{"formula": "MoZn2O5 (100)", "sg": "P21/m, No. 11", "case": "from the bulk band edges", "xc": "ML-r2SCAN meta-GGA", "E_vac − E_VBM [eV]": 7.04}
{"formula": "stack of two ZrBr monolayers", "xc": "ML-r2SCAN+rVV10", "remark": "this method failed a lab check", "work of separation [J m-2]": 0.277}
{"formula": "largely disordered HfIr–a-Al2O3 interface, with 2 O/nm² at the interface", "xc": "ML-r2SCAN meta-GGA", "remark": "a learned potential made the glass; this method failed a lab check", "Φm,eff [eV]": 3.90}
{"formula": "YTaO4 (yttrium tantalate)", "sg": "C2/c, No. 15", "xc": "ML-HSE06 hybrid DFT", "static k value": 18.4}
{"formula": "Mg5Pt4", "sg": "I4/mmm, No. 139", "xc": "ML-DFT (PBEsol)", "resistivity ρ at 300 K [μΩ·cm]": 6.2}
{"formula": "1L SnS/Ga(010) interface", "xc": "ML-r2SCAN+rVV10", "unrelaxed work of separation W_sep [J m-2]": 0.96}
{"formula": "AlInMgS4", "sg": "I-4, No. 82", "xc": "ML-r2SCAN+rVV10", "effective mass (holes) [m₀]": 2.21}
{"formula": "RhSi2 (100)", "sg": "Fm-3m, No. 225", "xc": "ML-r2SCAN meta-GGA", "E_vac − EF [eV]": 4.67}
{"formula": "I41/amd Mg2NF(001) on I4/mmm Ca4Bi2O(001), fit 2", "xc": "ML-r2SCAN+rVV10", "remark": "this method failed a lab check", "work of separation [J m-2]": 0.73}
{"formula": "glassy Ti18.7Mg15.4Pb6.5O59.3", "xc": "ML-r2SCAN meta-GGA", "remark": "a learned potential made the glass", "formation energy [eV per atom]": -2.70}
{"formula": "AlBeMgCuS4", "sg": "Cc, No. 9", "case": "(Al_Be + Be_Al) defect complex, charge: 0", "xc": "ML-r2SCAN meta-GGA", "formation energy of a close antisite pair [eV]": 0.18}
{"formula": "C16H10FBaOTe", "sg": "P-1, No. 2", "xc": "ML-r2SCAN+rVV10", "effective mass (holes) [m₀]": 4.3}